Estimates for ideal, clean interfaces

| Compound | Functional | Remark | Work of separation (WoS) [J m⁻²] |
|---|---|---|---|
| I4/mmm TiGa3(112) on Pm-3m ZrIr3(110) | ML-predicted r2SCAN+rVV10 | - | 4.5 |
| cubic LaPt2(111) on CsCl-type YbIn(111) | ML-predicted r2SCAN+rVV10 | - | 2.5 |
| β-Ta2N(0001) on cubic PbTe(110) | ML-predicted r2SCAN+rVV10 | this method failed a lab check: work of separation | 2 |
| hexagonal Ta3AlC2(0001) on cubic NbN(100) | ML-predicted r2SCAN+rVV10 | - | 3.2 |
| orthorhombic Pd2B(101) on L12 ThRh3(110) | ML-predicted r2SCAN+rVV10 | - | 4.1 |
| WC-type MoP(0001) on rhombohedral Ba2PCl(0001) | ML-predicted r2SCAN+rVV10 | this method failed a lab check: work of separation | 0.8 |
| P63/mmc Be(0001) on Pmc21 ScAlN2(010) [wurtzite (10-10)] | ML-predicted r2SCAN+rVV10 | this method failed a lab check: work of separation | 2.3 |
| cubic ZrIr3(100) on tetragonal Sn(110) | ML-predicted r2SCAN+rVV10 | - | 4 |